Properties predicted by machine learning for materials that may not exist (not first-principles results)

ML-r2SCAN+rVV10 run on amorphous Hf0.55Sr0.39Sc0.06O1.58 (remark: a learned potential made the glass) finished: Young's modulus (Y) = 95 GPa
ML-r2SCAN+rVV10 run on amorphous W0.59B0.24Zr0.17OxNy (N/(N+O) = 0.5) (remark: a learned potential made the glass) finished: Young's modulus (Y) = 112 GPa
ML-r2SCAN+rVV10 run on amorphous Fe79Al21 oxynitride with 95% N (remark: a learned potential made the glass) finished: Young's modulus (Y) = 149 GPa
ML-r2SCAN+rVV10 run on amorphous S75Si17Ta5Te3 (remark: a learned potential made the glass) finished: Young's modulus (Y) = 12.4 GPa
ML-r2SCAN+rVV10 run on amorphous Si49B37Ti14 oxide (remark: a learned potential made the glass) finished: Young's modulus (Y) = 46.7 GPa
ML-DFT-r2SCAN run on amorphous B12Co48Fe40 (remark: a learned potential made the glass; the modulus is about 15% above a fully relaxed glass's) finished: Young's modulus (Y) = 164 GPa
ML-r2SCAN+rVV10 run on amorphous As33Sb7Se35Sn25 (remark: a learned potential made the glass) finished: Young's modulus (Y) = 27.5 GPa
ML-r2SCAN+rVV10 run on amorphous Bi0.37Pb0.33Ta0.3O1.635 (remark: a learned potential made the glass) finished: Young's modulus (Y) = 43.6 GPa
ML-r2SCAN+rVV10 run on amorphous Hf0.32Ti0.33Ta0.25Nb0.1O2.175 (remark: a learned potential made the glass) finished: Young's modulus (Y) = 114 GPa
ML-r2SCAN+rVV10 run on amorphous Ge24Sb15Se61 (remark: a learned potential made the glass) finished: Young's modulus (Y) = 18.7 GPa
ML-DFT-r2SCAN run on amorphous B21Co7Fe72 (remark: a learned potential made the glass; the modulus is about 15% above a fully relaxed glass's) finished: Young's modulus (Y) = 179 GPa
ML-r2SCAN+rVV10 run on amorphous Nb0.38Zr0.26Ti0.25Si0.11OxNy (N/(N+O) = 0.29) (remark: a learned potential made the glass) finished: Young's modulus (Y) = 132 GPa
ML-r2SCAN+rVV10 run on amorphous C42P58 (2.106 g/cc) (remark: a learned potential made the glass) finished: Young's modulus (Y) = 119 GPa
ML-DFT-r2SCAN run on amorphous Al36Ca32Si17W15 (remark: a learned potential made the glass; the modulus is about 15% above a fully relaxed glass's) finished: Young's modulus (Y) = 67 GPa
ML-r2SCAN+rVV10 run on amorphous Hf0.6Sc0.4O1.8 (remark: a learned potential made the glass) finished: Young's modulus (Y) = 146 GPa
ML-r2SCAN+rVV10 run on amorphous Ag6Sb7Te87 (remark: a learned potential made the glass) finished: Young's modulus (Y) = 22.4 GPa
ML-r2SCAN+rVV10 run on amorphous Ge39Sb9Se22Si30 (remark: a learned potential made the glass) finished: Young's modulus (Y) = 59 GPa
ML-r2SCAN+rVV10 run on amorphous Ti0.53Si0.47O2 (remark: a learned potential made the glass) finished: Young's modulus (Y) = 76 GPa
ML-r2SCAN+rVV10 run on amorphous Si0.05B0.26C0.45N0.24 (2.472 g/cc) (remark: a learned potential made the glass) finished: Young's modulus (Y) = 259 GPa
ML-r2SCAN+rVV10 run on amorphous Sr0.8Mg0.17Ga0.03O1.015 (remark: a learned potential made the glass) finished: Young's modulus (Y) = 58 GPa
ML-DFT-r2SCAN run on amorphous B16Co64Si11Zr9 (remark: a learned potential made the glass; the modulus is about 15% above a fully relaxed glass's) finished: Young's modulus (Y) = 174 GPa
ML-r2SCAN+rVV10 run on amorphous Ga17Ge3Sn6Se74 (remark: a learned potential made the glass) finished: Young's modulus (Y) = 20.5 GPa
ML-r2SCAN+rVV10 run on amorphous Zn72Si18In10 oxide (remark: a learned potential made the glass) finished: Young's modulus (Y) = 89 GPa
ML-r2SCAN+rVV10 run on amorphous P29Si47N24 at 2.458 g/cm³ (remark: a learned potential made the glass) finished: Young's modulus (Y) = 125 GPa
ML-r2SCAN+rVV10 run on amorphous Sb32Se52Sn16 (remark: a learned potential made the glass) finished: Young's modulus (Y) = 22.7 GPa
ML-r2SCAN+rVV10 run on amorphous Ge21P10Se61Te8 (remark: a learned potential made the glass) finished: Young's modulus (Y) = 15.1 GPa
ML-r2SCAN+rVV10 run on amorphous In0.45Zr0.22Mg0.19Si0.14OxNy (N/(N+O) = 0.11) (remark: a learned potential made the glass) finished: Young's modulus (Y) = 112 GPa
ML-r2SCAN+rVV10 run on amorphous Si69Al26Ba5 oxynitride with 44% N (remark: a learned potential made the glass) finished: Young's modulus (Y) = 145 GPa
ML-r2SCAN+rVV10 run on amorphous Si0.55Zr0.45O2 (remark: a learned potential made the glass) finished: Young's modulus (Y) = 83 GPa
ML-r2SCAN+rVV10 run on amorphous Ta45As7Se48 (remark: a learned potential made the glass) finished: Young's modulus (Y) = 69 GPa
ML-r2SCAN+rVV10 run on amorphous Nb92Zn8 oxide (remark: a learned potential made the glass) finished: Young's modulus (Y) = 66 GPa
ML-DFT-r2SCAN run on amorphous Co74B22Ti4 (remark: a learned potential made the glass; the modulus is about 15% above a fully relaxed glass's) finished: Young's modulus (Y) = 184 GPa